ML-r2SCAN+rVV10 predicts that amorphous Al–Y–Zr–O (26.8 at.% Al, 9.9 at.% Y, 2.8 at.% Zr and 60.6 at.% O) (remark: a learned potential made the glass) has a Young's modulus of 134 GPa.
ML-HSE gives amorphous Ge25Si4Se71 (remark: a learned potential made the glass) a predicted gap without tail states of 2.4 eV.
ML-HSE06 with spin–orbit coupling gives the AlxGa1−xN (x = 0.25)–In0.0625Al0.1875Ga0.75N heterointerface, pseudomorphic on GaN(0001) (remark: this method failed a lab check) a hole barrier from the first layer into the second of -0.1 eV.
ML-r²SCAN predicts that AcAsS3(010) surface (Pna2_1) has an ionization energy of 5.4 eV.
ML-r2SCAN+rVV10 predicts that PdCoTe4 (P2/m) has a plasma frequency of 4.2 eV.
ML-HSE06 with spin–orbit coupling gives the InxAl1−xAs (x = 0.0625)–InxAl1−xAs (x = 0.25) heterointerface, pseudomorphic on GaAs(110) (remark: this method failed a lab check) a hole barrier from the first layer into the second of -0.2 eV.
ML-r²SCAN predicts that amorphous Si77Y12La11 oxide (remark: a learned potential made the glass) has a formation energy of -3.1 eV/atom.
ML-r²SCAN predicts that GaCu2Sc2 (Immm) has a plasma frequency of 4.2 eV.
ML-r²SCAN predicts that GaZnBa(100) surface (P2_13) has a work function of 2.7 eV.
ML-r²SCAN predicts that amorphous SiSbSe (atomic ratio Si:Sb:Se = 9:25:66) (remark: a learned potential made the glass) has a static dielectric constant of 17.
ML-r2SCAN with HSE06's shift gives amorphous Ge36S27Hf37 (remark: a learned potential made the glass; this method failed a lab check) a predicted Tauc gap of 2.0 eV.
ML-r2SCAN with HSE06 band edges gives interstitial Se in SrMoSe4 (I41/a) (remark: further charges may be stable) a transition level above valence band (0/-1) of 1.3 eV.
ML-r2SCAN+rVV10 predicts that AgTiCsTeSeS (Pmmn) has a shear modulus of 14 GPa.
ML-r²SCAN predicts that PbBiAl2O5F (P3m1) has an electronic permittivity of 4.1.
ML-r²SCAN gives amorphous Si–P–Al–O (19.7 at.% Si, 9.4 at.% P, 3.2 at.% Al and 67.7 at.% O) (remark: a learned potential made the glass) a static dielectric constant of 4.1.
ML-r²SCAN predicts that HfY6GeO13(100) surface (I23) (from the bulk band edges) has an ionization energy of 5.6 eV.
ML-HSEsol predicts that NaBSiO4 (P6_3) has a formation energy of -2.7 eV/atom.
ML-r2SCAN with HSE06's shift predicts that amorphous Si44Hf30Al26 oxide (remark: a learned potential made the glass; this method failed a lab check) has a predicted Tauc gap of 6.1 eV.
ML-r2SCAN with HSE06 band edges gives the point defect Y_Ca in Ca2Se3O8 (P-1) (at the defect's most favorable μ limit) (remark: further charges may be stable) a formation energy with Fermi level in mid gap of 0.6 eV.
ML-r2SCAN+rVV10 gives the AuAl2(111)/1L WSSe (S side down) contact a unrelaxed work of separation of 0.6 J/m².
ML-r2SCAN with HSE06 band edges gives the interface between Ti3Ga and Si(111) (remark: this method failed a lab check) an electron barrier of 0.3 eV.
ML-HSE gives ReRbO4(101) surface (I4_1/a) (from the bulk band edges) an ionization energy of 7.9 eV.
ML-HSE gives the point defect Ge_In in AlIn3O6 (R-3) (remark: further charges may be stable) a transition level above valence band (0/-1) of 3.7 eV.
ML-r²SCAN predicts that La3YAl10Ga2Au (Imm2) has a plasma frequency of 3.3 eV.